Crystal  Space group  Theory  Remark  Result
Ba3Ca2Zn2Sn4Ru4  No. 143  ML-r²SCAN  -  predicted VBM–CBM gap 0.0 eV
CaSnN2  Pna21  ML-r²SCAN  -  total (electronic + ionic) dielectric constant 11
monolayer ZrS2 on TiS2  -  ML-r2SCAN+rVV10  -  unrelaxed W_sep 0.2 J/m²
LiBe2Tl7Hg2Ir  P1  ML-r²SCAN  -  Drude plasma frequency 3.7 eV
Ca2Ni3O10F5  No. 6  ML-HSE  -  predicted VBM–CBM gap 1.0 eV
orthorhombic Nb3B4(001)/cubic HfC(100)  -  ML-r2SCAN+rVV10  this method failed a lab check  ideal work of separation (W_sep) 3.7 J/m²
amorphous Te0.46As0.33S0.21  -  ML-r2SCAN with HSE06's shift  a learned potential made the glass; this method failed a lab check  predicted band gap energy by the Tauc method 0.8 eV
a-HfO2 with a N3La metal gate  -  ML-r²SCAN  a learned potential made the glass  rigid work of separation 2.1 J/m²